Note: every value here is a machine-learned estimate of the named method's result; none was calculated or measured. Some random noise has been added.

Based on estimated r2SCAN, the relaxed work of adhesion for V(110)/LaInO3(100) (orthorhombic perovskite structure) with N impurities at 7.4e14 cm⁻² between film and substrate (remark: not checked against measurements) is estimated at about 1.6 J/m2.
This section concerns a single GaV defect in silicon after capturing an extra Ta atom between lattice sites, whose interstitial binding energy (relative to the existing neutral cluster and a distant neutral interstitial, positive if bound) in estimated HSE06 is 2.7 eV.
Based on estimated r2SCAN, the best-site segregation energy (interface minus semiconductor interior) for In on a host lattice site where Mo meets Si(110) (remark: an idealized interface) is estimated at -1.5 eV.
This section concerns the B_i defect as a nearest neighbour of the Mn_i defect in anatase TiO2, whose binding energy (cost of moving the two defects far apart, all species neutral) in estimated HSE06 is -0.49 eV.
In the estimated r2SCAN+rVV10 description of Ag(111) on B-ended W2B(001) (CuAl2 structure) with an amount of F equivalent to 0.54 ML where the two meet (remark: this method has passed no lab check, and failed one on pairs that react), the relaxed separation work is about 1.3 J/m².
The segregation energy obtained with estimated r2SCAN for the Ag_i defect placed at the Sc-on-SiGe(001) interface (remark: an idealized interface) is -1.58 eV.
Based on estimated r2SCAN+rVV10, the relaxed separation energy per unit area for Cu(001) bonded to TaN-ended ε-Fe2N-type Ta2N(-12-11) with C at 10.8 atoms per nm² in between (remark: this method has passed no lab check, and failed one on pairs that react) is estimated at 1.8 J/m².
Estimated HSE06 | the complex formed when Fe at an interstitial site joins the vacancy-centred Se2V cluster in Si | sequential binding energy (energy with which the preformed neutral cluster holds one further neutral interstitial) | 2.2 eV
Entry for a single B atom replacing Si at the amorphous ZrO1.71N0.19/SiGe3(001) interface (remark: an idealized interface; a learned potential made the glass): estimated r2SCAN interface segregation energy (lowest-energy interface site minus semiconductor bulk site) = -0.51 eV.
The short answer is that the estimated r2SCAN segregation energy per atom (most stable interface position minus a position inside the semiconductor) for Sb on a host lattice site at the plane of contact between PdH and Si(111) (remark: an idealized interface) is -0.8 eV.
Density functional theory with estimated HSE06 puts the association energy (energy released on pairing, with all species neutral) for the Sb_Ge substitutional defect and substitutional Se on the Ge site side by side in SiGe, ordered as zinc blende (the real alloy is random) at 0.02 eV.
At the estimated HSE06 level, the neutral-state binding energy for the In_Be substitutional defect and interstitial H in adjacent positions in the BeO (P63mc) lattice is about 0.7 eV.
The estimated r2SCAN result for the interfacial work of separation of Cu(111) on La2SiO5(100) (X1 oxyorthosilicate structure) with F at a dose of 7.6e14 cm^-2 where the two meet (remark: not checked against measurements) is 0.86 J/m2.
The predicted work of separation after relaxation for the CuAu(101)/rutile-type SnO2(101) interface after the addition of a sheet density of 2.9e14 H atoms per cm² (remark: not checked against measurements), using estimated r2SCAN, is 0.9 J/m2.
